Estimates for ideal, clean interfaces

formula & functional & remark & ideal work of separation (W$_{sep}$) [J m-2] \\
\hline
P$\bar{3}$m1 HfTe$_2$(0001)/Fm$\bar{3}$m ThO$_2$(111) junction & ML-estimated r2SCAN+rVV10 & this method failed a lab check: work of separation & 0.6 \\
Cmcm ZrSi(010)/P4$_2$/n Hf$_3$Ge(100) junction & ML-estimated r2SCAN+rVV10 & - & 3.3 \\
Cmcm TiSi2(010) on P63/mmc Sr(10-10) & ML-estimated r2SCAN+rVV10 & - & 2.1 \\
Pmn2$_1$ Ag$_3$PS$_4$(100)/P4$_2$/mnm MgSb$_2$O$_6$(001) junction & ML-estimated r2SCAN+rVV10 & - & 0.8 \\
P6$_3$/mmc Co(0001)/I4/mcm Hf$_2$Si(211) junction & ML-estimated r2SCAN+rVV10 & - & 4.2 \\
Pm$\bar{3}$m YPd$_3$(111)/Fm$\bar{3}$m VH$_2$(111) junction & ML-estimated r2SCAN+rVV10 & - & 2.6 \\
P6$_3$/mmc SrIn$_2$P$_2$(0001)/R$\bar{3}$m GeSb$_2$Te$_4$(0001) junction & ML-estimated r2SCAN+rVV10 & - & 1.1 \\
Pm-3m MgAu(110) on I41md TaP(001) & ML-estimated r2SCAN+rVV10 & - & 3.2 \\
P4/nmm HfSiS(001) on Pm-3m Ca3SnO(110) & ML-estimated r2SCAN+rVV10 & this method failed a lab check: work of separation & 0.7 \\
P$\bar{3}$m1 Ti$_2$O(10$\bar{1}$0)/P6$_3$/mcm Zr$_5$Si$_3$(10$\bar{1}$1) junction & ML-estimated r2SCAN+rVV10 & - & 4 \\
Fd$\bar{3}$m YPt$_2$(111)/R$\bar{3}$m PtCoO$_2$(0001) junction & ML-estimated r2SCAN+rVV10 & - & 5.3 \\
Pm$\bar{3}$m SrTl(110)/R$\bar{3}$m RbDyO$_2$(10$\bar{1}$1) junction & ML-estimated r2SCAN+rVV10 & this method failed a lab check: work of separation & 1 \\
Fm$\bar{3}$m CoSi$_2$(111)/P4$_2$/mbc SeO$_2$(100) junction & ML-estimated r2SCAN+rVV10 & this method failed a lab check: work of separation & 0.9 \\
Pm$\bar{3}$m Pd$_3$Sn(100)/Fm$\bar{3}$m Co$_2$MnSi(211) junction & ML-estimated r2SCAN+rVV10 & - & 3.8 \\
I4/mmm Ba2HfS4(001) on Immm CsS(101) & ML-estimated r2SCAN+rVV10 & - & 0.4 \\
C2/m BiS2(10-1) on Fd-3m ZnGa2O4(100) & ML-estimated r2SCAN+rVV10 & - & 1.4 \\